| Crystal | Symmetry | Theory | Remark | Result |
|---|---|---|---|---|
| Na$_5$TlBr$_4$Cl$_4$ | P2$_1$ | ML-r2SCAN+rVV10 | - | shear modulus 9.5 GPa |
| SbO2H5Br6 | C2/c | ML-r2SCAN+rVV10 | - | electron effective mass 0.76 m_e |
| Nb$_{30}$Ga$_3$Bi$_2$C$_{20}$ | Cmcm | ML-r2SCAN | - | shear modulus 119 GPa |
| Ca(100)/InSe(0001) (P6$_3$/mmc) interface | - | ML-r2SCAN+rVV10 with HSE06 band edges | this method failed a lab check | electron barrier 0.60 eV |